Machine-learning estimates, not calculations

[ML-estimated r2SCAN+rVV10] Pm-3m VIr3(100) on Aem2 Bi2TeO5(100) (remark: this method failed a lab check: work of separation): work of separation = 2.38 J/m²
[ML-estimated r2SCAN+rVV10] LiPb(10-11)/Pd13Te3(100) interface: work of separation = 2.32 J/m²
[ML-estimated r2SCAN+rVV10] NdHg(111)/TiSi2(001) [Fddd] interface: work of separation = 2.32 J/m²
[ML-estimated r2SCAN+rVV10] YF3(010) (β-YF3 structure)–Pt(001) interface (remark: this method failed a lab check: a work of adhesion's change between two substrates): work of separation = 0.45 J/m²
[ML-estimated r2SCAN+rVV10] Li3PO4(100)/RuSb2(010) interface: work of separation = 0.34 J/m²
[ML-estimated r2SCAN+rVV10] Fm-3m TiN(100) on Fd-3m TiW(100) [bcc (100)]: work of separation = 2.36 J/m²
[ML-estimated r2SCAN+rVV10] Mo2N(101) (anti-anatase structure)–Rh(111) interface (remark: this method has passed no lab check, and failed one on pairs that react): work of separation = 4.11 J/m²
[ML-estimated r2SCAN+rVV10] KF(100)/GdTaO4(001) interface: work of separation = 0.94 J/m²
[ML-estimated r2SCAN+rVV10] LaInO3(100) (orthorhombic perovskite structure)–Ir(001) interface (remark: this method failed a lab check: a work of adhesion's change between two substrates): work of separation = 2.42 J/m²
[ML-estimated r2SCAN+rVV10] Co2MnSi(110)/SrSnO3(001) interface (remark: this method failed a lab check: work of separation): work of separation = 2.05 J/m²
[ML-estimated r2SCAN+rVV10] hexagonal Co(10-10)/CaAgAs(0001) interface (remark: this method failed a lab check: work of separation): work of separation = 1.34 J/m²
[ML-estimated r2SCAN+rVV10] Pmmn Cu3Sn(100) on P6/mmm NbB2(0001): work of separation = 3.73 J/m²
[ML-estimated r2SCAN+rVV10] CrO2(110)/Hf2Te(100) interface: work of separation = 2.97 J/m²
[ML-estimated r2SCAN+rVV10] PrMg(110)/hexagonal GaN(11-20) interface (remark: this method failed a lab check: work of separation): work of separation = 2.38 J/m²
[ML-estimated r2SCAN+rVV10] Ag(111) on LiNbO3(11−20) (lithium niobate structure) (remark: this method failed a lab check: a work of adhesion's change between two substrates): work of separation = 0.61 J/m²
[ML-estimated r2SCAN+rVV10] B-ended ScB2(11−21) (aluminium diboride structure)–Fe(110) interface (remark: this method has passed no lab check, and failed one on pairs that react): work of separation = 4.66 J/m²